# Approximate values from a learned model for real and hypothetical materials

At the ML-r2SCAN level, trigonal Ag2GeS4Se5Zn6 in P-3 shows an optical dielectric constant calculated with r2SCAN of 6.81.
According to ML-r2SCAN+rVV10 with HSE06 band edges, I41md TaP (001)/Pnma CaZrO3 (010) (remark: this method failed a lab check) has an n-type Schottky barrier height of 1.44 eV.
At the ML-HSE06 level, monoclinic AgLi23Nb8O32 in Cm shows an estimated bandgap of 3.99 eV.
At the ML-r2SCAN and HSE06 level, tetragonal CrLiO4Pd in P4122 shows an ion-clamped dielectric constant of 5.50.
According to ML-r2SCAN+rVV10, triclinic Cl8Hg2LiRh in P-1 has a CBM effective mass of 1.68 m₀.
At the ML-r2SCAN level, monoclinic AsCuO6Ta in C2/c shows a modulus of elasticity in shear of 55 GPa.
According to ML-r2SCAN, rhombohedral La7O12Sb in R-3 has an optical dielectric constant calculated with r2SCAN of 4.33.
At the ML-HSE06 level, a cubic BiIn7P8(211) slab in F-43m (from the bulk band edges) shows an ionisation energy of 5.07 eV.
At the ML-r2SCAN+rVV10 level, tetragonal H10C19N5O2F9 in P4/mbm shows an estimated bandgap of 2.70 eV.
According to ML-r2SCAN, the (010) surface of ReO2Cl3 in Pnnm has a specific surface energy of 0.03 J m-2.
At the ML-r2SCAN level, Si0.7Y0.22Al0.08Ox glass (remark: a learned potential made the glass) shows a ΔE_f of -3.11 eV per atom.
According to ML-r2SCAN, an orthorhombic B2GaLaRu2(010) slab in Cmmm has a specific surface energy of 1.51 J m-2.
According to ML-r2SCAN, a rhombohedral CoInO3Zn(11-20) slab in R3m has an ionisation energy of 4.62 eV.
At the ML-RPBE level, a hexagonal Hf(11-20) slab in P63/mmc shows a DFT-RPBE adsorption energy E_ads of H of -0.80 eV.
According to ML-r2SCAN, a triclinic Ag2MoO4(1-10) slab in P-1 has an ionisation energy of 6.13 eV.
According to ML-r2SCAN, ZrB2 in P6/mmm has an α_V/3 at 300 K of 5.0 ppm/K.